A fitted model's guesses (not calculations).

orthorhombic GaY3Se6 in Cmc2_1, no. 36 by ML-HSE06 → electronic polarizability 39.2 Å³ per formula unit
MnSi contact on β-Ga2O3(001) by ML-r2SCAN with HSE06 band edges (remark: this method failed a lab check) → hole barrier height 3.83 eV
orthorhombic CuSbSe in Pmn2_1, no. 31 by ML-r2SCAN → imaginary part of the relative permittivity at 633 nm 18.8
cubic Zr5B3Ir15Rh2 in Pm-3m, no. 221 by ML-r2SCAN → energy of cohesion 7.36 eV/atom
monoclinic Pt8Ni2Si in C2/m, no. 12 by ML-r2SCAN → spin polarization at the Fermi level -29 %
Cr21Sb7W2N3 in C2221 by ML-r2SCAN → maximum plasma frequency 1.81 eV
hexagonal Ti3Hf2Li3NaO12 in P6_3mc, no. 186 by ML-r2SCAN → r2SCAN band gap without spin-orbit coupling 3.16 eV
triclinic Cr2HoSrF8 in P-1, no. 2 by ML-r2SCAN+U shifted to the HSE06 gap → photon energy hν at the 10 per micron onset of direct absorption 4.68 eV